Surrogate-model predictions

| compound | theory | remark | work of separation [J/m²] |
|---|---|---|---|
| TiSe(10-10)/InF₃(10-14) interface | ML-estimated r2SCAN+rVV10 | this method failed a lab check: work of separation | 1.5 |
| GaSb(111)B/Ge₂Sb₂Te₅(0001) interface | ML-estimated r2SCAN+rVV10 | - | 0.5 |
| Pd₁₆S₇(110)/RbI(110) interface | ML-estimated r2SCAN+rVV10 | this method failed a lab check: work of separation | 0.8 |
| tetragonal GeO₂(100)/CuPN₂(101) interface | ML-estimated r2SCAN+rVV10 | - | 1.3 |
| P4/mmm TiAl(110) on P6/mmm ScB2(10-11) | ML-estimated r2SCAN+rVV10 | - | 3.2 |
| NdCd(110)/Hf₅Ge₃(10-10) interface | ML-estimated r2SCAN+rVV10 | - | 2.8 |
| Cr₅B₃(001)/ZrIr₃(100) interface | ML-estimated r2SCAN+rVV10 | - | 6.8 |
| Pd(001)/Sr-terminated orthorhombic perovskite-structured SrZrO₃(101) stack | ML-estimated r2SCAN+rVV10 | this method failed a lab check: a work of adhesion's change between two substrates | 1.3 |
| NbRh₃(110)/hexagonal MoS₂(0001) interface | ML-estimated r2SCAN+rVV10 | this method failed a lab check: work of separation | 1.8 |
| Ti₂AlN(0001)/BaAg₂(011) interface | ML-estimated r2SCAN+rVV10 | - | 2.2 |
| YP(100)/Ba₂ZnN₂(001) interface | ML-estimated r2SCAN+rVV10 | this method failed a lab check: work of separation | 1.7 |
| Pm-3m Ti3InN(111) on Fm-3m Ag(100) | ML-estimated r2SCAN+rVV10 | - | 2.6 |